ML-r2SCAN gives CuMgSb₂ (#32) a bulk modulus B of 58 GPa.
ML-r2SCAN+rVV10 predicts that Ba₆PdPt₂ (#162) has a bulk modulus B of 16.3 GPa.